Machine-learning estimates, not calculations

cubic Fe3O4(100)/tetragonal BaTiO3(110) by ML-predicted r²SCAN+rVV10 (remark: this method failed a lab check: work of separation) -> ideal work of separation (W_sep) 1.52 J/m2
cubic RhSi(110)/rhombohedral NaLuS2(10-14) by ML-predicted r²SCAN+rVV10 (remark: this method failed a lab check: work of separation) -> ideal work of separation (W_sep) 0.75 J/m2
P-3m1 Sc2C(0001) on P63mc MoN(11-20) by ML-predicted r²SCAN+rVV10 -> ideal work of separation (W_sep) 3.68 J/m2
monoclinic Ni3Sn4(001)/half-Heusler NbFeSb(100) by ML-predicted r²SCAN+rVV10 (remark: this method failed a lab check: work of separation) -> ideal work of separation (W_sep) 2.48 J/m2
hexagonal SrPd5(11-21)/α-Ti3AlC2(0001) by ML-predicted r²SCAN+rVV10 -> ideal work of separation (W_sep) 4.34 J/m2
Pm-3m CoAl(110) on Pm-3m ZrRu(100) by ML-predicted r²SCAN+rVV10 -> ideal work of separation (W_sep) 4.07 J/m2
monoclinic MgGeO3(110)/rhombohedral Ca2PI(0001) by ML-predicted r²SCAN+rVV10 -> ideal work of separation (W_sep) 0.25 J/m2
Fm-3m Pt(111) on Pm-3m ScAl3(100) by ML-predicted r²SCAN+rVV10 -> ideal work of separation (W_sep) 5.13 J/m2
Ba(110) on RuB2(210) (ruthenium diboride structure) by ML-predicted r²SCAN+rVV10 (remark: this method has passed no lab check, and failed one on pairs that react) -> separation work 2.15 J/m2
tetragonal BaTiO3(110)/cubic TlBr(110) by ML-predicted r²SCAN+rVV10 -> ideal work of separation (W_sep) 0.86 J/m2
hexagonal TaSi2(10-11)/cubic HfRu(110) by ML-predicted r²SCAN+rVV10 -> ideal work of separation (W_sep) 4.21 J/m2
cubic MgPd(111)/hexagonal Zr5Si3(0001) by ML-predicted r²SCAN+rVV10 -> ideal work of separation (W_sep) 3.75 J/m2
P-3m1 MgBe2N2(0001) on C2/m MgV2O6(10-1) by ML-predicted r²SCAN+rVV10 -> ideal work of separation (W_sep) 0.74 J/m2
cubic LuPd(111)/cubic BaNbO3(111) by ML-predicted r²SCAN+rVV10 -> ideal work of separation (W_sep) 2.67 J/m2
P63/mmc Tm(10-10) on I-4 Ni3P(110) by ML-predicted r²SCAN+rVV10 -> ideal work of separation (W_sep) 3.63 J/m2
P63/mmc Cr2AlC(0001) on Fm-3m ScS(100) by ML-predicted r²SCAN+rVV10 -> ideal work of separation (W_sep) 2.42 J/m2
chalcopyrite CaGeN2(110)/rhombohedral SnSb2Te4(0001) by ML-predicted r²SCAN+rVV10 -> ideal work of separation (W_sep) 0.39 J/m2
cubic BAs(110)/cubic Rb2O(110) by ML-predicted r²SCAN+rVV10 -> ideal work of separation (W_sep) 0.75 J/m2
cubic Cu3VS4(100)/rhombohedral KPrO2(10-14) by ML-predicted r²SCAN+rVV10 -> ideal work of separation (W_sep) 1.08 J/m2
Pm-3n Nb3Sn(100) on Pm-3m TiIr3(100) by ML-predicted r²SCAN+rVV10 -> ideal work of separation (W_sep) 5.56 J/m2
hexagonal YGa2(10-11)/tetragonal TiAl(101) by ML-predicted r²SCAN+rVV10 -> ideal work of separation (W_sep) 2.59 J/m2
layered LiNbO2(0001)/orthorhombic LaYO3(110) by ML-predicted r²SCAN+rVV10 -> ideal work of separation (W_sep) 1.36 J/m2
tetragonal NbP(101)/cubic ScSe(100) by ML-predicted r²SCAN+rVV10 -> ideal work of separation (W_sep) 2.12 J/m2
orthorhombic LaRh(010)/hexagonal Co(0001) by ML-predicted r²SCAN+rVV10 -> ideal work of separation (W_sep) 2.54 J/m2